Estimates, from a fitted model

Columns: ML-estimated ionisation potential [eV]; ML-estimated forbidden gap [eV]; ML-estimated enthalpy of formation from the elements [eV/atom]
AsCsZn: 3.4, 1.2, -0.54
AgSb2I7: 6.0, 1.9, -0.29
BaH5SF3N2: 6.9, 4.4, -1.28
CH6NGeI3: 5.5, 1.6, -0.28
Zn1.94EuSb2Mg0.06 (P-3m1): 4.1, 0.45, -0.59
Li3HoIr2Se6: 4.8, 0.9, -1.04
bromine(I) chloride: 7.6, 2.5, -0.12
dipotassium hexachlorotungstate: 5.9, 1.8, -1.63
TaK3Se4 (Pnma): 5.1, 2.7, -1.28
KCsS: 3.1, 3.2, -1.32
ZnH2C2ClN3: 7.7, 4.7, -0.14
EuBa2Sb2: 2.8, 0.9, -1.28
BiSI0.94Br0.06 (Pnma): 6.2, 1.6, -0.41
Cu3AsSe3 (P212121): 5.1, 1.4, -0.19
LaIn24Sb21AsP3: 4.9, 0.26, -0.20
Mg0.97Ca0.03O (Fm-3m): 6.5, 7.7, -3.12